Estimates, from a fitted model

# ML-estimated band gap [electronvolts]; ML-estimated mean atomic volume [Å³]
Ge₀.₄Sn₀.₆S 1.32 23
Cs₃GdMo₃O₁₂ 3.74 20
CsC₂N₃ 5.47 20
Ba₂PtN₂ 0.65 22
NiPO₃ 4.11 10.9
Ca₂NiTeS₆ (space group No. 12) 1.28 22
KAu 1.78 30
TmAg0.09Cu2.91Te3 0.33 23